Neural-network predictions for possibly hypothetical materials

With ML-G0W0 with spin-orbit coupling, we obtain for triclinic Na₂Zr₂MnAl₄S₁₂ [P1] an estimated bandgap of 2.63 eV.
With ML-hybrid DFT (HSE06), we obtain for cubic TiSi₃₁ [I4̄3m] an estimated bandgap of 0.99 eV.
With ML-hybrid DFT (HSE06), we obtain for SnIr2S4 [P4/mmm] an estimated bandgap of 0.00 eV.
With ML-hybrid DFT (HSE06), we obtain for orthorhombic InOH [Pnna] an estimated bandgap of 2.26 eV.
Calculations on Dy3Sc2Se2 [C2/m] with ML-hybrid DFT (HSE06) (remark: 4f levels left out) yield an estimated bandgap of 0.00 eV.
Calculations on monoclinic ZnHg₃As₁₆ [P2₁] with ML-hybrid DFT (HSE06) yield an estimated bandgap of 0.99 eV.
Calculations on C8H18Cu3N12O6S2 [P-1] with ML-hybrid DFT (HSE06) yield an estimated bandgap of 3.02 eV.
Calculations on orthorhombic B₆SbP₅ [C222] with an ML model of an optimally tuned hybrid with spin-orbit coupling yield an estimated bandgap of 1.67 eV.
Calculations on monoclinic KGe₂As₃ [Cc] with ML-HSE06 with spin-orbit coupling yield an estimated bandgap of 0.60 eV.
Calculations on monoclinic Y₄HgSe₂S [P2/m] with ML-hybrid DFT (HSE06) yield an estimated bandgap of 0.00 eV.
With ML-hybrid DFT (HSE06), we obtain for Cs12Ta5BiCuV5Te24 [F222] an estimated bandgap of 1.29 eV.
With ML-hybrid DFT (HSE06), we obtain for cubic Mg₂₆ZnS₂₇ [F4̄3m] an estimated bandgap of 4.29 eV.
With ML-hybrid DFT (HSE06), we obtain for rhombohedral ZnSiO₃ [R3c] an estimated bandgap of 5.49 eV.
Calculations on Al2V6Ga2Cu3O24 [P42/n] with ML-hybrid DFT (HSE06) yield an estimated bandgap of 3.46 eV.
Calculations on rhombohedral CdMnIn₄O₈ [R3m] with ML-hybrid DFT (HSE06) yield an estimated bandgap of 0.87 eV.
Calculations on monoclinic FrTmZrTe₄ [P2/c] with ML-hybrid DFT (HSE06) (remark: 4f levels left out) yield an estimated bandgap of 1.06 eV.
With ML-G0W0 with spin-orbit coupling, we obtain for triclinic C₁₀H₄O₄Pb [P1̄] an estimated bandgap of 4.37 eV.
Calculations on triclinic BaMgTe₂ [P1̄] with ML-hybrid DFT (HSE06) yield an estimated bandgap of 2.37 eV.
With ML-hybrid DFT (HSE06), we obtain for trigonal Ce₂SeS₂ [P3̄m1] an estimated bandgap of 2.49 eV.
Calculations on orthorhombic Gd₂NBr₃ [Pbcn] with ML-hybrid DFT (HSE06) yield an estimated bandgap of 4.29 eV.
With ML-hybrid DFT (HSE06), we obtain for monoclinic CaPb₄Te₅ [Cc] an estimated bandgap of 1.46 eV.
Calculations on monoclinic Pd₃P₂ [C2/c] with ML-hybrid DFT (HSE06) yield an estimated bandgap of 0.00 eV.
With ML-hybrid DFT (HSE06), we obtain for YAlGeO5 [C2/c] an estimated bandgap of 5.66 eV.
Calculations on hexagonal Ni₂VTe₃ [P6₃/mmc] with ML-hybrid DFT (HSE06) yield an estimated bandgap of 0.00 eV.